# Estimates from a network trained on simulations for possibly hypothetical materials

According to ML-DFT (r2SCAN), tetragonal La6Ta4AsC4Se5 in #123 has a solar absorptivity of the opaque material of 58.7 %.
At the ML-DFT (r2SCAN) level, tetragonal La2Ni4InAs3 in #115 shows a solar absorptivity of the opaque material of 48.7 %.
At the ML-DFT (r2SCAN) level, orthorhombic Sc2SbSe in #59 shows a solar absorptivity of the opaque material of 58.9 %.
According to ML-r2SCAN+rVV10, tetragonal Sr7Sb3O2 in #139 has a solar absorptivity of the opaque material of 72.6 %.
At the ML-DFT (r2SCAN) level, tetragonal O2Tc3ZnN4 in #115 shows a solar absorptivity of the opaque material of 56.4 %.
According to ML-DFT (r2SCAN), monoclinic InNiZn11 in #12 has a solar absorptivity of the opaque material of 22.2 %.
According to ML-DFT (r2SCAN), cubic PdBi2 in #225 has a solar absorptivity of the opaque material of 32.4 %.
According to ML-DFT (r2SCAN), TiNi2Ge2 in I4/mmm has a solar absorptivity of the opaque material of 45.2 %.